Values estimated by a neural network for known or invented materials (not simulated directly).

Formula, Theory, Remark, Work of separation [J/m²]
"tetragonal Ca2ZnN2(110)/cubic InP(100), fit 2", ML-r²SCAN+rVV10, this method failed a lab check, 1.2
body-centered tetragonal In(001)/Mg5Al3C(0001) (P63/mcm), ML-r²SCAN+rVV10, this method failed a lab check, 1.3
orthorhombic Sr2PdO3(001)/monoclinic Pd7Se2(10-1), ML-r²SCAN+rVV10, this method failed a lab check, 1.1
orthorhombic Cd2GeAs4(100)/LaAl3N4(010) (Cm) [wurtzite (11-20)], ML-r²SCAN+rVV10, this method failed a lab check, 1.0
"hexagonal InGaO3(11-20)/cubic BaSnO3(100), fit 3", ML-r²SCAN+rVV10, this method failed a lab check, 2.0
trigonal Er2O2Se(01-11)/cubic Ca3BiN(110), ML-r²SCAN+rVV10, this method failed a lab check, 0.5
I4/mmm Ca2ZnN2(001) on P-3m1 BaMg2Sb2(0001), ML-r²SCAN+rVV10, this method failed a lab check, 1.1
WC-type ZrTe(10-10)/monoclinic Bi2Se3O10(110), ML-r²SCAN+rVV10, this method failed a lab check, 0.3
orthorhombic LaRh(010)/cubic ZnSe(100), ML-r²SCAN+rVV10, this method failed a lab check, 1.7
rock-salt TbN(100)/rhombohedral CuAlO2(01-12), ML-r²SCAN+rVV10, this method failed a lab check, 1.0
Fm-3m Ni(100) on C2/m Zn2V2O7(110), ML-r²SCAN+rVV10, this method failed a lab check, 1.8
orthorhombic LiC(011)/rhombohedral RbNdSe2(10-11), ML-r²SCAN+rVV10, this method failed a lab check, 0.3
rock-salt PaN(111)/trigonal CaZn2As2(0001), ML-r²SCAN+rVV10, this method failed a lab check, 2.3
orthorhombic BaTiO3(010)/tetragonal CoGa3(111), ML-r²SCAN+rVV10, this method failed a lab check, 1.2
C49 ZrSi2(021)/tetragonal PbTiO3(100), ML-r²SCAN+rVV10, this method failed a lab check, 1.3
body-centered tetragonal In(101)/tetragonal TiSb2(110), ML-r²SCAN+rVV10, this method failed a lab check, 1.4
"cubic RbAu(110)/trigonal SiO2(10-11), fit 2", ML-r²SCAN+rVV10, this method failed a lab check, 1.8
F-43m BAs(111)B on P-3m1 BaMg2Bi2(0001), ML-r²SCAN+rVV10, this method failed a lab check, 1.2
"tetragonal AgTcO4(112)/fcc Cu(110), fit 4", ML-r²SCAN+rVV10, this method failed a lab check, 1.5
cubic RbF(100)/tetragonal CuInSe2(103), ML-r²SCAN+rVV10, this method failed a lab check, 0.3
tetragonal Sn(101)/fcc Cu(111), ML-r²SCAN+rVV10, this method failed a lab check, 2.1
R-3m KLuS2(10-11) on Pmc21 AlInN2(010) [wurtzite (10-10)], ML-r²SCAN+rVV10, this method failed a lab check, 0.9
Im-3m Fe(110) on Pnma BaI2(001), ML-r²SCAN+rVV10, this method failed a lab check, 0.8
Im-3m Li(100) on I-4 Ni3P(110), ML-r²SCAN+rVV10, this method failed a lab check, 2.1
monoclinic Ta2O5(110)/zinc-blende AlSb(110), ML-r²SCAN+rVV10, this method failed a lab check, 0.9
rhombohedral BaTiF6(01-12)/bcc Mo(100), ML-r²SCAN+rVV10, this method failed a lab check, 1.0
F-43m GaP(110) on I-42d AgGaTe2(101), ML-r²SCAN+rVV10, this method failed a lab check, 0.5
cubic KMgF3(100)/cubic TaC(100), ML-r²SCAN+rVV10, this method failed a lab check, 0.8
rhombohedral HgIn(11-20)/cubic Ag2O(110), ML-r²SCAN+rVV10, this method failed a lab check, 1.8
zircon-type ZrSiO4(110)/rhombohedral KErTe2(10-14), ML-r²SCAN+rVV10, this method failed a lab check, 0.5
"cubic RbBr(100)/orthorhombic LaScO3(001), fit 2", ML-r²SCAN+rVV10, this method failed a lab check, 0.4
cubic YPt3(111)/monoclinic Ga2O3(100), ML-r²SCAN+rVV10, this method failed a lab check, 1.3